# Values estimated by a neural network for materials that may not exist

BeHgGe2P4 [P-1] by ML-r2SCAN meta-GGA => effective mass of electrons 0.36 m₀